Neural-network predictions for known or invented materials (not calculations).

## NiSi2 (110)/monolayer InSe junction
ML-r2SCAN+rVV10 results
ideal work of separation (unrelaxed): 0.33 J/m^2

## ZrTe2/monolayer BiOBr junction
ML-r2SCAN+rVV10 results
ideal work of separation (unrelaxed): 0.21 J/m^2

## PdTe2/monolayer GeSe junction
ML-r2SCAN+rVV10 results
ideal work of separation (unrelaxed): 0.39 J/m^2

## monolayer BiOCl on Os(0001)
ML-r2SCAN+rVV10 results
ideal work of separation (unrelaxed): 0.46 J/m^2

## TiN (100)/monolayer BiOCl junction
ML-r2SCAN+rVV10 results
ideal work of separation (unrelaxed): 0.55 J/m^2

## monolayer MoTe2 on Ag(100)
ML-r2SCAN+rVV10 results
ideal work of separation (unrelaxed): 0.79 J/m^2

## Nb2CS2/monolayer SnSe junction
ML-r2SCAN+rVV10 results
ideal work of separation (unrelaxed): 0.43 J/m^2

## HfTe2/monolayer SnSe junction
ML-r2SCAN+rVV10 results
ideal work of separation (unrelaxed): 0.33 J/m^2

## RuO2 (110)/monolayer PtS2 junction
ML-r2SCAN+rVV10 results
ideal work of separation (unrelaxed): 0.42 J/m^2

## Rh (111)/monolayer WSi2N4 junction
ML-r2SCAN+rVV10 results
ideal work of separation (unrelaxed): 0.54 J/m^2

## Td-WTe2/monolayer WSSe (Se side down) junction
ML-r2SCAN+rVV10 results
ideal work of separation (unrelaxed): 0.27 J/m^2

## Ti2CCl2/monolayer phosphorene junction
ML-r2SCAN+rVV10 results
ideal work of separation (unrelaxed): 0.26 J/m^2

## NiSi2 (110)/monolayer PdS2 junction
ML-r2SCAN+rVV10 results
ideal work of separation (unrelaxed): 0.71 J/m^2

## Pb (111)/monolayer SnSe2 junction
ML-r2SCAN+rVV10 results
ideal work of separation (unrelaxed): 0.63 J/m^2

## monolayer SnS2 on In(001)
ML-r2SCAN+rVV10 results
ideal work of separation (unrelaxed): 0.86 J/m^2

## Hf (0001)/monolayer arsenene junction
ML-r2SCAN+rVV10 results
ideal work of separation (unrelaxed): 3.54 J/m^2

## TaSe2/monolayer WSi2N4 junction
ML-r2SCAN+rVV10 results
ideal work of separation (unrelaxed): 0.31 J/m^2

## Sc (10-10)/monolayer BiOBr junction
ML-r2SCAN+rVV10 results
ideal work of separation (unrelaxed): 2.23 J/m^2

## IrO2 (110)/monolayer arsenene junction
ML-r2SCAN+rVV10 results
ideal work of separation (unrelaxed): 2.10 J/m^2

## NiSi2 (111)/monolayer PdS2 junction
ML-r2SCAN+rVV10 results
ideal work of separation (unrelaxed): 1.06 J/m^2

## Ni (100)/monolayer phosphorene junction
ML-r2SCAN+rVV10 results
ideal work of separation (unrelaxed): 4.22 J/m^2

## Al (111)/monolayer SnSe2 junction
ML-r2SCAN+rVV10 results
ideal work of separation (unrelaxed): 4.88 J/m^2

## Nb (110)/monolayer HfS2 junction
ML-r2SCAN+rVV10 results
ideal work of separation (unrelaxed): 2.47 J/m^2

## monolayer Bi2Te3 on Bi(01-12)
ML-r2SCAN+rVV10 results
ideal work of separation (unrelaxed): 0.35 J/m^2